According to ML-r2SCAN, the (100) cubic IrGa surface (P2₁3) has a γ_surf of 1.7 J/m².
According to ML-r2SCAN+rVV10 with HSE06 band edges, R-3m KLaO2(10-11) on Pm-3m BaSnO3(110) has a band offset VBM(film) − VBM(substrate) of 1.3 eV.
At the ML-RPBE level, the (321) surface of Ni3Ga7 (Im-3m) shows an energy of hydrogen adsorption with the revised Perdew–Burke–Ernzerhof (RPBE) functional of 0.0 eV.
According to ML-r2SCAN+rVV10, rhombohedral Tl₂MnAs₂Se₅ (R3̄) has an estimated energy band gap of 1.1 eV.
According to ML-r2SCAN+rVV10 with HSE06 band edges, orthorhombic platinum tetrafluoride (010) on a trigonal BaMg₂As₂(0001) substrate has a band offset VBM(film) − VBM(substrate) of -1.8 eV.
At the ML-HSE06 level, a Sc-on-Mg substitution in orthorhombic Mg₂InPN₄ (Pmn2₁) (remark: further charges may be stable) shows a (0/+1) level relative to the valence band maximum of 3.1 eV.
According to ML-HSE06, monoclinic GeTe₆AsPb₄ (C2/m) has an estimated energy band gap of 0.0 eV.
At the ML-r2SCAN level, monoclinic V₁₂Ni (C2) shows an estimated energy band gap of 0.0 eV.
At the ML-r2SCAN+rVV10 level, Fm-3m NaCl(110) on Fm-3m LiI(110), fit 2 (remark: this method failed a lab check) shows a work per unit area to separate the interface into two free surfaces of 0.4 J/m².
According to ML-r2SCAN, orthorhombic potassium plumbate (Cmc2₁) (at 300 K) has a lattice thermal conductivity κ_l in the absence of isotopic disorder of 1.8 W m-1 K-1.
According to ML-r2SCAN, As–Sb–Se glass (16 at.% As, 9 at.% Sb and 75 at.% Se) (remark: a learned potential made the glass) has a total dielectric constant (electronic + ionic) of 13.
According to ML-r2SCAN, the (110) monoclinic Ra₆Bi₂O₁₁ surface (C2/c) (from the bulk band edges) has a valence band maximum below the vacuum level of 3.8 eV.
According to ML-HSE06, triclinic Sb₂SeSI₂ (P1̄) has a high-frequency relative permittivity of 8.
According to ML-r2SCAN, trigonal LiTlTcF₆ (P3̄1c) has an estimated energy band gap of 2.7 eV.
At the ML-HSE06 + spin-orbit coupling level, In0.1875Al0.8125As0.8125Sb0.1875/Si0.65625Ge0.34375 on GaSb(110) (remark: this method failed a lab check) shows a band offset VBM(first layer) − VBM(second layer) of -0.5 eV.
According to ML-r2SCAN+rVV10, La(001) on Ta-ended TaN(10−11) (tungsten carbide structure) (remark: this method failed a lab check) has a reversible work per unit area to separate the interface into two free surfaces of 2.8 J/m².